Estimated by a model fitted to DFT

Formula  Symmetry  System  Method  Result
CuAu-I ordered InGaAs2  P-4m2  nearest-neighbor pair of a vacant As site and Mg at a Ga site, an ordered alloy  surrogate HSE06  association energy for Mg_Ga(-1) + v_As(+1) → Mg_Ga–v_As(0) 0.73 eV
diamond cubic Si  Fd-3m  nearest-neighbour pair of the Co interstitial and Cu at an interstitial site  ML-predicted HSE06  complex binding energy, Co_i(+1) + Cu_i(0) → Co_i–Cu_i(+1) 0.29 eV
bixbyite Y2O3  -  Ta at an Y site next to a Co atom at an interstitial site  ML-estimated HSE06  defect-pair binding energy for Ta_Y(+2) + Co_i(0) → Ta_Y–Co_i(+2) 0.38 eV
wurtzite GaN  -  complex of a vacancy on the Ga site and a K interstitial  ML-predicted HSE06  fixed-charge binding energy (q = +1) 1.3 eV
bulk 2H-WS2  -  carbon interstitial paired with interstitial hydrogen  surrogate HSE06  energy gain upon C_i(0) + H_i(+1) → C_i–H_i(+1) 2.25 eV
zinc-blende GaAs  -  Sn on the Ga sublattice directly beside Ge substituting for Ga  estimated HSE06  binding energy of the neutral pair -0.28 eV
baddeleyite-type HfO2  -  N_O-Cr_i complex  estimated HSE06  pair binding energy (N_O(-1) + Cr_i(-2) → N_O–Cr_i(-3)) -0.22 eV
diamond  -  F at an interstitial site with Se at a site normally held by C as its nearest neighbour  ML-predicted HSE06  energy gain upon Se_C(+2) + F_i(-1) → Se_C–F_i(+1) 2.52 eV
2H-AlN  -  nearest-neighbor pair of Mg on the Al site and an In_Al substitution  ML-HSE06  binding energy (positive if they attract) (Fermi level at the valence band's top) 0 eV
bixbyite In2O3  -  zirconium atom occupying an indium site beside substitutional phosphorus on the oxygen sublattice  ML-HSE06  binding energy (Fermi level at the conduction band's bottom) 0.31 eV
zinc-blende InP  -  Mg on In's site next to interstitial Cl  ML-HSE06  binding energy in the neutral charge state 1.74 eV
α-quartz SiO2  -  complex of beryllium substituting for silicon and hafnium in place of one silicon atom  estimated HSE06  binding energy (positive if they attract) (Be_Si(-2) + Hf_Si(0) → Be_Si–Hf_Si(-2)) 0.26 eV
monoclinic ZrO2  -  F on O's site next to interstitial Cu  surrogate HSE06  pair binding energy (F_O(+1) + Cu_i(+1) → F_O–Cu_i(+2)) -0.07 eV